The following values are all machine-learning estimates of the named functional's results, rather than calculations or measurements. Some random noise has been added.

With exchange and correlation described by ML-estimated HSE06, the complex binding energy (positive = bound) for neutral defects for Ba on Sc's site next to interstitial Pd in cubic Sc2O3 (Ia-3) is 4.79 eV.
For a platinum-for-zirconium substitution complexed with a native zirconium interstitial in ordered Hf$_{0.5}$Zr$_{0.5}$O$_{2}$ (Pc, an ordered alloy), ML-estimated HSE06 gives the binding energy (positive if they attract) (between neutral defects) as 7.4 eV.
ML-estimated HSE06 | Bi on O's site next to interstitial Ni in Cu2O (Pn-3m) | binding energy (neutral pair from neutral constituents, isolated defects minus complex) | 1.8 eV
Q: What is the ML-estimated HSE06 defect-pair binding energy (all species neutral, positive for attraction) for 1L-WS2 with F at a site normally held by S sitting right next to substitutional Si on the S site? A: 1.2 eV.
For Mo in an interstitial position complexed with a Ti-for-Zr substitution (Mo_i–Ti_Zr) in baddeleyite (zirconia), the ML-estimated HSE06 pairing energy for neutral pair from neutral constituents (positive means attraction) is 1.57 eV.
In the case of a V$_{\mathrm{As}}$-Fe$_{\mathrm{Al}}$ pair in zinc-blende aluminum arsenide (No. 216), the binding energy of the complex (energy cost of separating the pair) for neutral pair from neutral constituents from ML-estimated HSE06 is 0.6 eV.
We report the ML-estimated HSE06 binding energy Eb (neutral defects, positive = bound) for a defect pair of a Ca substitutional on Ga and a F substitutional on Sb in zinc-blende GaSb as about 2.66 eV.
The complex binding energy (positive means attraction) for neutral defects obtained with ML-estimated HSE06 for the W_La-Sc_i associate in hexagonal La2O3 is about 1.83 eV.
Entry for a nearest-neighbor Crᵢ–Sr_{Sc} pair in cubic scandium oxide (Ia-3): ML-estimated HSE06 binding energy for neutral defects (energy released on pairing) = about 4.2 eV.
